Predictions of a model fitted to DFT for real and hypothetical materials (not calculations).

compound & space group & system & theory & remark & defect formation energy at the valence band maximum (q = -1) [eV] \\
\hline
monoclinic Zn$_{3}$O(SO$_{4}$)$_{2}$ & P2$_{1}$/m, #11 & H$_{\mathrm{i}}$, in the growth that favours it most & ML-r²SCAN with HSE06 band edges & further charges may be stable & 6.1 \\
KNb3O8 & Cmcm & N on O's site, in the growth that favours it most & ML-r²SCAN with HSE06 band edges & further charges may be stable & 4.6 \\
orthorhombic FeInGaO$_{4}$ & Cmcm, #63 & Vac$_{\mathrm{Fe}}$, in the growth that favours it most & ML-r²SCAN with HSE06 band edges & further charges may be stable & 3.0 \\
orthorhombic Sr$_{3}$SiO & Pnma, #62 & Cr$_{\mathrm{Si}}$, in the growth that favours it most & ML-r²SCAN+rVV10 with HSE06 band edges & further charges may be stable & 2.0 \\
SiSeF8 & P212121 & interstitial H, in the growth that favours it most & ML-r²SCAN with HSE06 band edges & further charges may be stable & 6.3 \\
KCuS & Pnma & F on S's site, in the growth that favours it most & ML-r²SCAN+rVV10 with HSE06 band edges & further charges may be stable & 4.4 \\
chalcopyrite AgAlTe$_{2}$ & - & Sb$_{\mathrm{Te}}$, in the growth that favours it most & ML-r²SCAN+rVV10 with HSE06 band edges & further charges may be stable & 1.6 \\
orthorhombic AgAlP$_{2}$S$_{6}$ & Fdd2, #43 & F$_{\mathrm{S}}$, in the growth that favours it most & ML-r²SCAN with HSE06 band edges & further charges may be stable & 3.0 \\
orthorhombic RaF$_{2}$ & Pnma, #62 & H$_{\mathrm{i}}$, in the growth that favours it most & ML-r²SCAN with HSE06 band edges & further charges may be stable & 8.2 \\
orthorhombic CdZn$_{4}$Te$_{4}$S & Imm2, #44 & In$_{\mathrm{Cd}}$, in the growth that favours it most & ML-r²SCAN+rVV10 with HSE06 band edges & further charges may be stable & 2.7 \\
RbZn2(HPO4)(PO4) & P-1 & Pt on O's site, in the growth that favours it most & ML-r²SCAN with HSE06 band edges & further charges may be stable & 7.3 \\
Sb4(P2Se6)3 & P21/c & As on Se's site, in the growth that favours it most & ML-r²SCAN+rVV10 with HSE06 band edges & further charges may be stable & 1.8 \\
orthorhombic MgCaZnP$_{2}$ & Cmc2$_{1}$, #36 & H$_{\mathrm{i}}$, in the growth that favours it most & ML-r²SCAN with HSE06 band edges & further charges may be stable & 2.7 \\
cubic Al$_{2}$Sn$_{2}$O$_{7}$ & Fd$\bar{3}$m, #227 & Dy$_{\mathrm{Al}}$, in the growth that favours it most & ML-r²SCAN with HSE06 band edges & further charges may be stable & 5.4 \\
tetragonal SrTa$_{2}$O$_{6}$ & P4$_{2}$/mnm, #136 & Vac$_{\mathrm{Ta}}$, in the growth that favours it most & ML-r²SCAN with HSE06 band edges & further charges may be stable & 8.9 \\
cubic AlAs & F$\bar{4}$3m, #216 & Vac$_{\mathrm{As}}$, in the growth that favours it most & ML-r²SCAN+rVV10 with HSE06 band edges & further charges may be stable & 4.6 \\
trigonal AlSiSe$_{3}$ & P$\bar{3}$1m, #162 & As$_{\mathrm{Se}}$, in the growth that favours it most & ML-r²SCAN+rVV10 with HSE06 band edges & further charges may be stable & 2.4 \\
BiAl₂Se₄ & P4/nnc, no. 126 & Cl atom occupying a Se lattice site, in the growth that favours it most & ML-r²SCAN+rVV10 with HSE06 band edges & further charges may be stable & 3.6 \\
monoclinic BaMg$_{2}$O$_{3}$ & C2/c, #15 & H$_{\mathrm{i}}$, in the growth that favours it most & ML-r²SCAN with HSE06 band edges & further charges may be stable & 5.3 \\
orthorhombic In$_{4}$As$_{3}$P & Pmm2, #25 & Al$_{\mathrm{In}}$, in the growth that favours it most & ML-r²SCAN+rVV10 with HSE06 band edges & further charges may be stable & 1.9 \\
In3AlAs4 & I-42m & W on As's site, in the growth that favours it most & ML-r²SCAN+rVV10 with HSE06 band edges & further charges may be stable & 3.9 \\
orthorhombic Ag$_{2}$GeTe$_{2}$S & Cmc2$_{1}$, #36 & Al$_{\mathrm{Ge}}$, in the growth that favours it most & ML-r²SCAN+rVV10 with HSE06 band edges & further charges may be stable & 1.0 \\
Li2Ca2Mg7I2N8 & R3m & interstitial H, in the growth that favours it most & ML-r²SCAN with HSE06 band edges & further charges may be stable & 2.7 \\
Ag2Ga2Se3Te & C2 & Se vacancy, in the growth that favours it most & ML-r²SCAN with HSE06 band edges & further charges may be stable & 2.7 \\
Mg2(BO3)F & Pnma & S on F's site, in the growth that favours it most & ML-r²SCAN with HSE06 band edges & further charges may be stable & 5.8 \\
CuGaTeS & Cc & N on S's site, in the growth that favours it most & ML-r²SCAN with HSE06 band edges & further charges may be stable & 2.4 \\
monoclinic BiIn$_{3}$S$_{4}$ & Cc, #9 & Sn$_{\mathrm{Bi}}$, in the growth that favours it most & ML-r²SCAN+rVV10 with HSE06 band edges & further charges may be stable & 1.8 \\
monoclinic Lu$_{2}$CdAg$_{35}$Sb$_{7}$S$_{32}$ & Cc, #9 & Sb$_{\mathrm{i}}$, in the growth that favours it most & ML-r²SCAN with HSE06 band edges & further charges may be stable & 3.2 \\
monoclinic Ag$_{2}$In$_{2}$TeSe$_{3}$ & C2, #5 & Sn$_{\mathrm{In}}$, in the growth that favours it most & ML-r²SCAN+rVV10 with HSE06 band edges & further charges may be stable & 2.0 \\
In2AlSb3 & I-4m2 & interstitial In, in the growth that favours it most & ML-r²SCAN+rVV10 with HSE06 band edges & further charges may be stable & 3.7 \\
hexagonal Ba$_{3}$MgSb$_{2}$O$_{9}$ & P6$_{3}$/mmc, #194 & N$_{\mathrm{O}}$, in the growth that favours it most & ML-r²SCAN with HSE06 band edges & further charges may be stable & 5.2 \\
orthorhombic ScOF & Pnma, #62 & S$_{\mathrm{O}}$, in the growth that favours it most & ML-r²SCAN+rVV10 with HSE06 band edges & further charges may be stable & 7.6 \\